Surrogate-model predictions

Q: What does surrogate r²SCAN+rVV10 give for AuSn(0001) on a SiC(100) (F-43m) substrate (remark: this method failed a lab check: work of separation)?
A: The interface separation energy is 3.64 J m⁻².

Task: estimate the surrogate r²SCAN+rVV10 result for C2/c Cu6Sn5(001) on F-43m ZnS(110) (remark: this method failed a lab check: work of separation).
Answer: interface separation energy 0.84 J m⁻²

Task: estimate the surrogate r²SCAN+rVV10 result for ZrSi(010) on a Cu3VSe4(110) substrate (remark: this method failed a lab check: work of separation).
Answer: interface separation energy 0.99 J m⁻²

Q: What does surrogate r²SCAN+rVV10 give for Ti9Se2(010) on a Ru(0001) substrate?
A: The interface separation energy is 3.55 J m⁻².

Q: What does surrogate r²SCAN+rVV10 give for Pd7Se4(010) on a BaI2(100) substrate (remark: this method failed a lab check: work of separation)?
A: The interface separation energy is 0.65 J m⁻².

Q: What does surrogate r²SCAN+rVV10 give for PdAs2(100) on a Sc2Te3(001) substrate (remark: this method failed a lab check: work of separation)?
A: The interface separation energy is 0.78 J m⁻².

Q: What does surrogate r²SCAN+rVV10 give for P4/nmm PbBrF(001) on I-4 ZnIn2Se4(001)?
A: The interface separation energy is 0.4 J m⁻².

Task: estimate the surrogate r²SCAN+rVV10 result for ScSe(100) on an InI(010) substrate (remark: this method failed a lab check: work of separation).
Answer: interface separation energy 0.39 J m⁻²

Task: estimate the surrogate r²SCAN+rVV10 result for Pm-3m LaPd3(100) on Fdd2 Y3Ge5(001).
Answer: interface separation energy 3.77 J m⁻²

Task: estimate the surrogate r²SCAN+rVV10 result for K(110)/Pd2Si(0001) (remark: this method has passed no lab check, and failed one on pairs that react).
Answer: work of interfacial separation per unit area 1.26 J m⁻²

Q: What does surrogate r²SCAN+rVV10 give for P213 RhSi(100) on F-43m LiZnN(100) (remark: this method failed a lab check: work of separation)?
A: The interface separation energy is 1.85 J m⁻².

Task: estimate the surrogate r²SCAN+rVV10 result for Ta3AlC2(0001) on an AgScO2(0001) substrate (remark: this method failed a lab check: work of separation).
Answer: interface separation energy 2.53 J m⁻²

Q: What does surrogate r²SCAN+rVV10 give for MgO(100) on a KAuO2(010) substrate?
A: The interface separation energy is 0.21 J m⁻².

Task: estimate the surrogate r²SCAN+rVV10 result for ZrMo2(110) on a NdGaO3(001) substrate (remark: this method failed a lab check: work of separation).
Answer: interface separation energy 2.84 J m⁻²

Task: estimate the surrogate r²SCAN+rVV10 result for trigonal GeO2(10-10) on an InGaO3(0001) substrate.
Answer: interface separation energy 2.42 J m⁻²

Task: estimate the surrogate r²SCAN+rVV10 result for Pt3Te4(0001) on an ErMg(111) substrate.
Answer: interface separation energy 2.53 J m⁻²

Task: estimate the surrogate r²SCAN+rVV10 result for P63/mmc Be(10-11) on P4/mcc NbTe4(100).
Answer: interface separation energy 0.66 J m⁻²

Task: estimate the surrogate r²SCAN+rVV10 result for V5Si3(100) on a LaSb(100) substrate.
Answer: interface separation energy 2.52 J m⁻²

Task: estimate the surrogate r²SCAN+rVV10 result for orthorhombic SrZrO3(001) on an Ag3PO4(110) substrate.
Answer: interface separation energy 1.56 J m⁻²

Q: What does surrogate r²SCAN+rVV10 give for tetragonal BaTiO3(100) on a KSnAs(10-10) substrate?
A: The interface separation energy is 1 J m⁻².

Q: What does surrogate r²SCAN+rVV10 give for ZnSnAs2(110) on a LiI(110) substrate?
A: The interface separation energy is 0.59 J m⁻².

Task: estimate the surrogate r²SCAN+rVV10 result for FeNi3(100) on an YNiSb(110) substrate (remark: this method failed a lab check: work of separation).
Answer: interface separation energy 3.14 J m⁻²

Q: What does surrogate r²SCAN+rVV10 give for FeCo(110) on a TaNi3(001) substrate?
A: The interface separation energy is 4.5 J m⁻².

Task: estimate the surrogate r²SCAN+rVV10 result for ScPt3(100) on a CdP2(100) substrate (remark: this method failed a lab check: work of separation).
Answer: interface separation energy 2.09 J m⁻²

Task: estimate the surrogate r²SCAN+rVV10 result for Ag2O3(010) on a ZnTiO3(10-14) substrate.
Answer: interface separation energy 1.42 J m⁻²

Task: estimate the surrogate r²SCAN+rVV10 result for Ru2Si(001) on a PtSn(10-11) substrate.
Answer: interface separation energy 3.24 J m⁻²

Q: What does surrogate r²SCAN+rVV10 give for Pt(100) on a FeAl3Si2(001) substrate?
A: The interface separation energy is 5.54 J m⁻².

Q: What does surrogate r²SCAN+rVV10 give for TiS2(0001) on a cubic CdS(100) substrate?
A: The interface separation energy is 0.33 J m⁻².

Q: What does surrogate r²SCAN+rVV10 give for TmAu(110) on a WSi2(110) substrate?
A: The interface separation energy is 3.01 J m⁻².

Q: What does surrogate r²SCAN+rVV10 give for Ba2Nb5O9(001) on a KBr(100) substrate (remark: this method failed a lab check: work of separation)?
A: The interface separation energy is 0.44 J m⁻².

Q: What does surrogate r²SCAN+rVV10 give for CuS2(110) on a Zr5Ge3(10-10) substrate?
A: The interface separation energy is 4.21 J m⁻².

Task: estimate the surrogate r²SCAN+rVV10 result for P63/mmc CrSb(0001) on P63/mmc WS2(0001) (remark: this method failed a lab check: work of separation).
Answer: interface separation energy 1.06 J m⁻²